ML-DFT (r2SCAN) gives Os₃Al/amorphous HfO₂ (remark: a learned potential made the glass) a W_sep (unrelaxed) of 2.65 J m⁻².
ML-DFT (r2SCAN) gives Ag₃Ru/amorphous HfO₂ (remark: a learned potential made the glass) a W_sep (unrelaxed) of 0.60 J m⁻².
ML-DFT (r2SCAN) gives largely disordered Al3Ru on amorphous Al2O3 with 7 O/nm² between them (remark: a learned potential made the glass) a W_sep (unrelaxed) of 3.01 J m⁻².
ML-DFT (r2SCAN) gives Sr/amorphous Al₂O₃ (remark: a learned potential made the glass) a W_sep (unrelaxed) of 2.55 J m⁻².
ML-DFT (r2SCAN) predicts that Au₃Ca/amorphous Al₂O₃ (remark: a learned potential made the glass) has a W_sep (unrelaxed) of 1.47 J m⁻².
ML-DFT (r2SCAN) predicts that VCr/amorphous Al₂O₃ (remark: a learned potential made the glass) has a W_sep (unrelaxed) of 2.82 J m⁻².
ML-DFT (r2SCAN) predicts that crystalline Mo3VC4 on amorphous ZrO2 (remark: a learned potential made the glass) has a W_sep (unrelaxed) of 1.38 J m⁻².
ML-DFT (r2SCAN) predicts that Ta₃Al/amorphous Al₂O₃ (remark: a learned potential made the glass) has a W_sep (unrelaxed) of 2.21 J m⁻².
ML-DFT (r2SCAN) gives Rh₃Sb/amorphous Al₂O₃ (remark: a learned potential made the glass) a W_sep (unrelaxed) of 0.63 J m⁻².
ML-DFT (r2SCAN) predicts that Pb₃W/amorphous Al₂O₃ (remark: a learned potential made the glass) has a W_sep (unrelaxed) of 0.27 J m⁻².
ML-DFT (r2SCAN) predicts that BaNb/amorphous ZrO₂, interfacial oxygen 4.5 nm⁻² (remark: a learned potential made the glass) has a W_sep (unrelaxed) of 2.97 J m⁻².
ML-DFT (r2SCAN) gives crystalline Nb₃IrN₄/amorphous HfO₂, interfacial oxygen 7 nm⁻² (remark: a learned potential made the glass) a W_sep (unrelaxed) of 4.01 J m⁻².
ML-DFT (r2SCAN) predicts that Mg₃Ba/amorphous Al₂O₃, interfacial oxygen 2 nm⁻² (remark: a learned potential made the glass) has a W_sep (unrelaxed) of 2.05 J m⁻².
ML-DFT (r2SCAN) predicts that Zr3Nb on amorphous SiO2 (remark: a learned potential made the glass) has a W_sep (unrelaxed) of 3.11 J m⁻².
ML-DFT (r2SCAN) predicts that crystalline HfMoN2 on amorphous SiO2 (remark: a learned potential made the glass) has a W_sep (unrelaxed) of 1.38 J m⁻².
ML-DFT (r2SCAN) gives largely disordered NiTi on amorphous HfSiO4 (remark: a learned potential made the glass) a W_sep (unrelaxed) of 3.05 J m⁻².